All values below are estimates from a machine-learned model of what the named method would give, not calculations or measurements. Some random noise has been added.

Note on the Co_i–H_N pair in cubic BN (F-43m): binding energy (positive if they attract) (between neutral defects) with ML-predicted hybrid DFT (HSE06) is 7.3 eV.
The ML-predicted hybrid DFT (HSE06) result for the binding energy (positive if they attract) (between neutral defects) of the Cl-Sc pair (Cl_i–Sc_i) in Si2N2O (Cmc21) is 5.3 eV.
ML-predicted hybrid DFT (HSE06) predicts the E$_{b}$ (neutral pair from neutral constituents, energy cost of separating the pair) for a complex of a Zn dopant on a W site and Au in an interstitial position in 2H-tungsten(IV) sulfide to be 1.36 eV.
What does ML-predicted hybrid DFT (HSE06) give for the binding energy Eb (neutral pair from neutral constituents, isolated defects minus complex) of the (Ni_Ce + H_O) complex in ceria (CeO2)? about 0.60 eV.
Density functional theory with ML-predicted hybrid DFT (HSE06) puts the binding energy for neutral defects (> 0 is attractive) for the Zn_i–Ni_i pair in cubic O3Y2 at about 1.18 eV.
Applied to a substitutional Ga impurity at the La site complexed with a substitutional F impurity at the O site in hexagonal La₂O₃, ML-predicted hybrid DFT (HSE06) gives the binding energy Eb for neutral pair from neutral constituents (positive means attraction) as 0.39 eV.
At the ML-predicted hybrid DFT (HSE06) level, the complex binding energy (positive = bound) for neutral defects for Bi on O's site next to Se on O's site in cubic Y2O3 (Ia-3) is 0.7 eV.
The binding energy (drop in energy from two distant neutral defects to one neutral pair) for monolayer MoTe2 with the P_Mo substitutional defect sitting right next to a vacancy on the Mo sublattice, according to ML-predicted hybrid DFT (HSE06), is 1.1 eV.
